Machine-learning estimates for possibly hypothetical materials (not calculations).

With ML-DFT (r2SCAN), we obtain for Li4SnTe4 in Pnma, orthorhombic a maximum IR mode intensity of 470 km/mol.
With ML-DFT (r2SCAN), we obtain for a (011) slab of Zn2CdS3 in Fdd2, orthorhombic a directionally averaged tensile surface stress of 0.09 N/m.
With ML-r2SCAN+rVV10, we obtain for AcPuTl2Ge2Te7 in P2/m, monoclinic a μ0M of 0.005 T.
Calculations on Dy3Cu2Al4 in C2/m, monoclinic with ML-DFT (r2SCAN) yield an interband imaginary permittivity ε″ at 2 eV of 13.7.
With ML-DFT (r2SCAN), we obtain for Hf3Zn2Ga4 in I4/mcm, tetragonal a minimum reflectance of the dip of 46.9 %.
Calculations on CsLu(SeO4)2 in P-3 with ML-DFT (r2SCAN) yield a hole effective mass along c of 7.6 m_0.
Calculations on Ca3Ni2P3 in Cmcm with ML-DFT (r2SCAN) yield a C66 of 49.3 GPa.
Calculations on LaScIn4Ge2 in P4/mmm, tetragonal with ML-DFT (r2SCAN) yield a lateral contraction ratio ν of 0.325.